Surrogate-model predictions

Compound & Functional & Interfacial work of separation [J m-2] \\
\hline
YbIn(100)/Pt$_3$Si(10-1) interface & ML-estimated r²SCAN+rVV10 & 3.33 \\